Task: estimate the ML-r²SCAN and HSE06 result for NaGd(CO₃)₂ (C2/c).
Answer: static relative permittivity 7.8